# Neural-network predictions for possibly hypothetical materials

Calculations on Y$_{3}$AsP$_{2}$ (P-3m1) with ML-r²SCAN yield a cohesive energy with spin-orbit coupling of 5.54 eV/atom.
Calculations on YCl$_{3}$O$_{12}$ (P6$_{3}$/m) with ML-r²SCAN yield a cohesive energy with spin-orbit coupling of 3.35 eV/atom.
Calculations on Mg4Ir2RhSi (P-1) with ML-r²SCAN yield a cohesive energy with spin-orbit coupling of 4.22 eV/atom.
With ML-r²SCAN, we obtain for the Ca-Ti-Sn compound Ca$_{6}$Ti$_{5}$Sn (Immm) a cohesive energy with spin-orbit coupling of 3.20 eV/atom.
With ML-r²SCAN, we obtain for Ni$_{6}$CTe$_{2}$ (P-62m) a cohesive energy with spin-orbit coupling of 4.27 eV/atom.
With ML-r2SCAN+rVV10, we obtain for TlAlSe2 (R-3m) a cohesive energy with spin-orbit coupling of 3.49 eV/atom.
Calculations on NbBaTeO$_{6}$ (P-31c) with ML-r²SCAN yield a cohesive energy with spin-orbit coupling of 5.33 eV/atom.
Calculations on the Mg-Rh-Bi compound Mg$_{5}$Rh$_{6}$Bi (Cmmm) with ML-r²SCAN yield a cohesive energy with spin-orbit coupling of 3.96 eV/atom.
Calculations on HfCaFeRh (F-43m) with ML-r²SCAN yield a cohesive energy with spin-orbit coupling of 4.72 eV/atom.
With ML-r2SCAN+rVV10, we obtain for KBa4Ag3 (I4/m) a cohesive energy with spin-orbit coupling of 2.53 eV/atom.
With ML-r²SCAN, we obtain for indium cobalt nickel antimonide (InCoNi$_{2}$Sb$_{2}$) (P6$_{3}$/mmc) a cohesive energy with spin-orbit coupling of 3.63 eV/atom.
With ML-r²SCAN, we obtain for Zn$_{4}$Al$_{4}$Sc$_{2}$ZrN$_{10}$ (Cm) a cohesive energy with spin-orbit coupling of 5.11 eV/atom.
Calculations on the Sc-Nb-Zn-In compound Sc$_{14}$Nb$_{5}$Zn$_{22}$In$_{14}$ (P4mm) with ML-r²SCAN yield a cohesive energy with spin-orbit coupling of 3.12 eV/atom.
With ML-r²SCAN, we obtain for the Cu-Au-Ga compound Cu$_{6}$Au$_{5}$Ga (Immm) a cohesive energy with spin-orbit coupling of 3.75 eV/atom.
Calculations on RhPtNbBa$_{5}$C$_{4}$F$_{8}$ (Pm) with ML-r²SCAN yield a cohesive energy with spin-orbit coupling of 5.75 eV/atom.
Calculations on the Mn-Fe-Pd compound MnFePd$_{2}$ (P4/mmm) with ML-r²SCAN yield a cohesive energy with spin-orbit coupling of 4.31 eV/atom.
With ML-r2SCAN+rVV10, we obtain for calcium zinc nitride (Ca$_{2}$ZnN$_{2}$) (P2$_{1}$) a cohesive energy with spin-orbit coupling of 3.96 eV/atom.
With ML-r²SCAN, we obtain for potassium thallium indium fluoride (KTl$_{2}$InF$_{6}$) (Fm-3m) a cohesive energy with spin-orbit coupling of 3.62 eV/atom.
Calculations on ScMgAuGa (F-43m) with ML-r²SCAN yield a cohesive energy with spin-orbit coupling of 3.62 eV/atom.
Calculations on cesium rubidium thallium bromide (CsRb$_{2}$TlBr$_{4}$) (P2/m) with ML-r2SCAN+rVV10 yield a cohesive energy with spin-orbit coupling of 2.89 eV/atom.
With ML-r²SCAN, we obtain for the La-Cu-Zn compound La$_{3}$Cu$_{4}$Zn$_{2}$ (C2/m) a cohesive energy with spin-orbit coupling of 3.60 eV/atom.
With ML-r²SCAN, we obtain for Ca2NbMn (P4/mmm) a cohesive energy with spin-orbit coupling of 3.27 eV/atom.
With ML-r2SCAN+rVV10, we obtain for Sc$_{3}$Te$_{3}$Se (I4$_{1}$32) a cohesive energy with spin-orbit coupling of 4.69 eV/atom.
Calculations on tungsten gallium silicide (WGa$_{2}$Si) (P4$_{2}$/n) with ML-r²SCAN yield a cohesive energy with spin-orbit coupling of 4.45 eV/atom.